Predictions of a model fitted to DFT (not first-principles results):

film of lithium zinc nitride (100) on gallium arsenide (110) by ML-r²SCAN+rVV10 with HSE06 band edges -> barrier height for holes going from the film to the substrate -0.17 eV
film of magnesium bromide (0001) on boron arsenide (111)A, coincidence cell 2 by ML-r²SCAN+rVV10 with HSE06 band edges -> barrier height for holes going from the film to the substrate -3.21 eV
film of CaMg₂Bi₂ (101̄1) on bismuth tetratitanate (100) by ML-r²SCAN+rVV10 with HSE06 band edges -> barrier height for holes going from the film to the substrate 3.68 eV
Fm-3m PbSe(100) on I41/a NbO2(100) by ML-r²SCAN+rVV10 with HSE06 band edges -> barrier height for holes going from the film to the substrate 0.38 eV
film of indium antimonide (110) on NaScO₂ (101̄4) by ML-r²SCAN+rVV10 with HSE06 band edges -> barrier height for holes going from the film to the substrate 2.38 eV
film of calcium selenide (100) on tetraindium triselenide (010) by ML-r²SCAN+rVV10 with HSE06 band edges -> barrier height for holes going from the film to the substrate -0.81 eV
film of bismuth telluride (0001) on CdZnTe₂ (001) [zincblende (100)] by ML-r²SCAN+rVV10 with HSE06 band edges -> barrier height for holes going from the film to the substrate -0.77 eV
Fm-3m MgS(100) on F-43m InP(110) by ML-r²SCAN+rVV10 with HSE06 band edges -> barrier height for holes going from the film to the substrate -0.98 eV
F-43m ZnTe(110) on R-3m NaScO2(10-14) by ML-r²SCAN+rVV10 with HSE06 band edges -> barrier height for holes going from the film to the substrate 1.74 eV
film of silver oxide (100) on CaPdF₆ (011̄2) by ML-r²SCAN+rVV10 with HSE06 band edges -> barrier height for holes going from the film to the substrate 2.95 eV
Fmmm Rb2P3(111) on I4/mmm Rb2HgO2(001) by ML-r²SCAN+rVV10 with HSE06 band edges -> barrier height for holes going from the film to the substrate 2.22 eV
Cmcm InI(010) on Fm-3m K2O(110) by ML-r²SCAN+rVV10 with HSE06 band edges -> barrier height for holes going from the film to the substrate 0.64 eV
film of cuprous chromite (11̄02) on YCuO₂ (112̄0) by ML-r²SCAN+rVV10 with HSE06 band edges -> barrier height for holes going from the film to the substrate 0.23 eV
film of strontium hydride (001) on scandium tantalate (110) by ML-r²SCAN+rVV10 with HSE06 band edges -> barrier height for holes going from the film to the substrate 1.90 eV
film of sodium azide (011̄2) on silver gallium sulfide (110) by ML-r²SCAN+rVV10 with HSE06 band edges -> barrier height for holes going from the film to the substrate -1.31 eV
film of cesium hexachloroplumbate(IV) (110) on trigonal silica (101̄1), coincidence cell 3 by ML-r²SCAN+rVV10 with HSE06 band edges -> barrier height for holes going from the film to the substrate 1.55 eV
film of barium zirconate (100) on zinc oxide (112̄0) by ML-r²SCAN+rVV10 with HSE06 band edges -> barrier height for holes going from the film to the substrate -0.36 eV
film of strontium metaantimonate (112̄0) on germanium (110) by ML-r²SCAN+rVV10 with HSE06 band edges -> barrier height for holes going from the film to the substrate -4.13 eV
Fm-3m AgCl(100) on P-3m1 CaI2(0001) by ML-r²SCAN+rVV10 with HSE06 band edges -> barrier height for holes going from the film to the substrate 1.14 eV
film of monoclinic gallium oxide (100) on tin dioxide (100) by ML-r²SCAN+rVV10 with HSE06 band edges -> barrier height for holes going from the film to the substrate 0.23 eV
film of lanthanum fluorosulfide (001) on zinc oxide (112̄0) by ML-r²SCAN+rVV10 with HSE06 band edges -> barrier height for holes going from the film to the substrate 0.59 eV
film of sodium oxide (111) on B1 zinc selenide (100) by ML-r²SCAN+rVV10 with HSE06 band edges -> barrier height for holes going from the film to the substrate 0.17 eV
P4/nmm PbBrF(001) on P-42m AgIn5Se8(001) by ML-r²SCAN+rVV10 with HSE06 band edges -> barrier height for holes going from the film to the substrate -1.66 eV
film of magnesium ditelluride (110) on gallium arsenide (110) by ML-r²SCAN+rVV10 with HSE06 band edges -> barrier height for holes going from the film to the substrate -0.41 eV
Fd-3m Mg2GeO4(110) on I222 Ag2BaSnSe4(100) by ML-r²SCAN+rVV10 with HSE06 band edges -> barrier height for holes going from the film to the substrate -3.69 eV
Pnma SrCaGe(100) on I4mm BaSrTi2O6(100) [perovskite (110)] by ML-r²SCAN+rVV10 with HSE06 band edges -> barrier height for holes going from the film to the substrate 3.20 eV
film of argon (110) on gadolinium oxide (110) by ML-r²SCAN+rVV10 with HSE06 band edges (remark: 4f levels left out) -> barrier height for holes going from the film to the substrate -5.35 eV
film of calcium tungstate (112) on strontium oxide (100) by ML-r²SCAN+rVV10 with HSE06 band edges -> barrier height for holes going from the film to the substrate -2.20 eV
film of cubic zinc sulfide (110) on K₂MgH₄ (001), coincidence cell 2 by ML-r²SCAN+rVV10 with HSE06 band edges -> barrier height for holes going from the film to the substrate -0.32 eV
film of calcium fluoride (110) on strontium orthovanadate (0001) by ML-r²SCAN+rVV10 with HSE06 band edges -> barrier height for holes going from the film to the substrate -2.58 eV
I-42m Cu2ZnSiTe4(110) on P42/mnm SnO2(100) by ML-r²SCAN+rVV10 with HSE06 band edges -> barrier height for holes going from the film to the substrate 3.22 eV
film of distrontium germanide (100) on indium oxide (110) by ML-r²SCAN+rVV10 with HSE06 band edges -> barrier height for holes going from the film to the substrate 2.97 eV